Machine-learning estimates, not calculations

PbZrO3(001) grown on Cu2HgSiTe4(001) by ML-estimated r2SCAN+rVV10 → work of separation 0.75 J/m²